Machine-learning estimates, not calculations

formula & functional & separation work [J m⁻²] \\
\hline
tetragonal FePt(101) covered by TaN(11$\bar{2}$0) [P$\bar{6}$2m] & surrogate r2SCAN+rVV10 & 1.8 \\